{"formula": "LiSi2As3", "sg": "Cmc21, No. 36", "xc": "ML-HSE", "estimated energy band gap [eV]": 1.71}
{"formula": "Ta6V2NiF36", "sg": "Immm, No. 71", "xc": "ML-HSE", "estimated energy band gap [eV]": 2.57}
{"formula": "Sr3Ga12Ag4Pd10", "sg": "Fmm2", "xc": "ML-HSE", "estimated energy band gap [eV]": 0.00}
{"formula": "HfFeIrAu", "sg": "F-43m, No. 216", "xc": "ML-GW (G0W0 from HSE06)", "estimated energy band gap [eV]": 0.08}
{"formula": "BCe(PO4)2", "sg": "C2/m", "xc": "ML-HSE", "estimated energy band gap [eV]": 4.58}
{"formula": "K2U3S8", "sg": "C2/m, No. 12", "xc": "ML-HSE", "estimated energy band gap [eV]": 0.79}
{"formula": "LiBaB3S6", "sg": "Pbcm, No. 57", "xc": "ML-QSGW", "estimated energy band gap [eV]": 5.28}
{"formula": "Cs5InSi6P6", "sg": "P42/nmc, No. 137", "xc": "ML-HSE", "estimated energy band gap [eV]": 1.86}
{"formula": "K2Pt(CN)6", "sg": "P-31m", "xc": "ML-HSE", "estimated energy band gap [eV]": 7.11}
{"formula": "Sc2Si2S7", "sg": "C2", "xc": "ML-G0W0 with spin-orbit coupling", "estimated energy band gap [eV]": 3.26}
{"formula": "Ba3La2Mo2PtO13", "sg": "P-3m1, No. 164", "xc": "ML-HSE", "estimated energy band gap [eV]": 2.15}
{"formula": "BiNiPuO6", "sg": "P21/c, No. 14", "xc": "ML-HSE", "estimated energy band gap [eV]": 2.32}